Output of a DFT surrogate for materials that may not exist (not simulated directly).

ordered Ge₀.₇₅Si₀.₂₅O₂ (P2₁2₁2), Ge self-interstitial; ML-r²SCAN with HSE06 band edges (remark: further charges may be stable); E(+/0) - E_VBM: 3.99 eV
a-Al₂O₃ with a Hf₃Ag metal gate, with 4.5 interfacial O atoms per nm²; ML-DFT-r2SCAN (remark: a learned potential made the glass); work of adhesion Wad for rigid separation: 2.92 J/m²
BaLi₂Te₂ (P3̄m1), Ba self-interstitial, in the growth that favours it most; ML-r²SCAN+rVV10 with HSE06 band edges (remark: further charges may be stable); E_form (EF at midgap): 1.38 eV
Co₇Er₅PSe₁₂ (I4/m); ML-DFT-r2SCAN; shear modulus G: 37.4 GPa
Li₃PaSn₂Te₆ (C2/m); ML-r²SCAN+rVV10; shear modulus G: 19.4 GPa
Co₈Mg₃Sc (P3m1); ML-DFT-r2SCAN; incompressibility: 127 GPa
MgO₂Pd (R3̄m), magnesium–palladium anti-site defect pair, charge: 0; ML-r²SCAN+U; formation energy of a close antisite pair: 1.01 eV
AsSe₂Te (P1); ML-HSE06 with spin-orbit coupling where it matters; electron band mass: 0.58 m_e
LiInF4 (P63mc); ML-DFT-r2SCAN; predicted band gap Eg: 5.40 eV
CTc₂ (P6₃/mmc), technetium–carbon anti-site defect pair, charge: 0; ML-DFT-r2SCAN; formation energy of a close antisite pair: 5.44 eV
SrIn3Sn (Cmcm); ML-DFT-r2SCAN; shear modulus G: 11.1 GPa
1L-Sb₂Te₃ in contact with Pd(100); ML-r²SCAN+rVV10; work of adhesion W_adh for rigid separation: 2.36 J/m²
La2O2(O2) (P-1), neutral O vacancy, O-rich; ML-DFT-HSE06; E_f: 0.84 eV
Rh (Fm-3m), dilute Ir solute; ML-DFT-r2SCAN; enthalpy of dissolution of the solute from its elemental form: -0.02 eV
K3V5O14 (P-1); ML-DFT-r2SCAN; mh: 14.2 m_e
SnS (tin monosulfide) (P2₁/m), at 300 K; ML-r²SCAN+rVV10; isotopically pure lattice thermal conductivity: 1.83 W m⁻¹ K⁻¹
N₃SiTi₄ (Pm3̄m), silicon–nitrogen anti-site defect pair, charge: 0; ML-DFT-r2SCAN; formation energy of a close antisite pair: 4.10 eV
Hf₂N₃Ti₂(001) (C2/m); ML-DFT-r2SCAN; specific surface energy: 2.16 J/m²
Sc₂SiO₅ (scandium oxyorthosilicate) (C2/c); ML-r²SCANh; εs: 12.2
ordered Hf₀.₅Zr₀.₅C(112) (P4/mmm); an ML model of the study of adsorption in HSE06+D4 (starting from r²SCAN's structures); adsorption energy E_ads of CO calculated using HSE06 with the D4 dispersion correction: -1.66 eV
glassy Si₀.₅₅Al₀.₄₅O₁.₁N₀.₄₅; ML-r²SCAN+rVV10 (remark: a learned potential made the glass); mass density (ρ): 2.84 g/cm3
melt-quenched amorphous Fe₄₈Nb₄₄Cu₈ (at.%); ML-DFT-r2SCAN (remark: a learned potential made the glass); energy of formation from the elements: 0.19 eV/atom
Cl₁₀Cs₄ORu₂(010) (Pbca); ML-DFT-r2SCAN; specific surface energy: 0.13 J/m²
SrZn₂As₂(0001)/CaPdF₆(011̄2) heterojunction; ML-r²SCAN+rVV10 with HSE06 band edges; VBM of SrZn₂As₂ relative to CaPdF₆: 3.68 eV
Cs₆HgTe₄(112̄0) (P6₃mc), from the bulk band edges; ML-DFT-HSE06; ionization energy: 3.23 eV
ordered AgTa₀.₅Nb₀.₅O₃ (C2/m); ML-DFT-r2SCAN; shear modulus G: 42.1 GPa
Pd(100) on a BInP₂(100) [P4̄m2] [zincblende (110)] substrate; ML-r²SCAN+rVV10 with HSE06 band edges (remark: this method failed a lab check); Schottky barrier height for electrons: 0.89 eV
ZrGeSi (I41/amd); ML-DFT-r2SCAN; incompressibility: 123 GPa
ordered MgTe₀.₅S₀.₅ (Cm); ML-r²SCAN and r²SCAN+rVV10; εs: 7.1
Im-3m W(100) on Pmc21 ScAlN2(110) [wurtzite (10-10)]; ML-r²SCAN+rVV10 (remark: this method failed a lab check); work per unit area to separate the interface into two free surfaces: 3.17 J/m²
glassy Si₁₇As₂₀Te₃₃Se₃₀ (at.%); an ML model of a learned potential; mass density (ρ): 4.23 g/cm3
FGaH₁₄N₂O₂Si₁₇ (P2₁); ML-r²SCAN+rVV10; mh: 1.80 m_e